Surrogate-model predictions

At the ML-estimated r²SCAN level, interstitial Zr diffusion in GaN (net charge +4) shows a migration barrier of 1.71 eV. According to ML-HSE, Ge migration by the vacancy mechanism in GaSb [F-43m] (zinc-blende, on Ga's site, paired with a vacancy of Ga, charge 0) has a migration barrier of 1.66 eV. At the estimated r²SCAN level, interstitial Cl diffusion in bulk 2H-MoS₂ (singly negative) shows a migration barrier of 0.92 eV. According to ML-estimated HSE, interstitial Br diffusion in AlAs (singly negative) has a migration barrier of 1.11 eV. According to surrogate r²SCAN, interstitial Pt diffusion in zinc-blende ZnS (singly positive) has a migration barrier of 0.41 eV. According to surrogate r²SCAN, Zn migration by the vacancy mechanism in C [Fd-3m] (diamond-cubic, on C's site, paired with a vacancy of C, charge 0) has a migration barrier of 7.64 eV. According to ML-predicted HSE, diffusion of F-site Cl via F vacancies in fluorite-type CaF₂ (singly positive) has a migration barrier of 1.78 eV. According to surrogate r²SCAN, diffusion of Ti-site Mg via Ti vacancies in rock-salt TiC has a migration barrier of 4.48 eV. At the ML-estimated HSE level, interstitial Ni diffusion in ordered zinc-blende SiGe (singly positive) shows a migration barrier of 0.34 eV. At the ML-predicted r²SCAN level, diffusion of Zn-site Ge via Zn vacancies in ZnO (net charge 0) shows a migration barrier of 1.7 eV. At the ML-predicted HSE level, diffusion of Sn-site Mo via Sn vacancies in rutile SnO₂ (doubly negative) shows a migration barrier of 3.87 eV. At the estimated HSE level, Cu migration by the interstitial mechanism in Si2N2O [Cmc21] (orthorhombic, charge -1) shows a migration barrier of 0.51 eV. At the surrogate HSE level, diffusion of Al-site Fe via Al vacancies in θ-Al₂O₃ (net charge -4) shows a migration barrier of 2.4 eV. According to ML-r²SCAN, Ag migration by the interstitial mechanism in MgO [Fm-3m] (rock-salt, charge 0) has a migration barrier of 0.34 eV. According to surrogate r²SCAN, diffusion of Zn-site Be via Zn vacancies in ZnTe (doubly negative) has a migration barrier of 1.46 eV. According to ML-r²SCAN, diffusion of Si-site Hf via Si vacancies in Si (singly negative) has a migration barrier of 2.22 eV.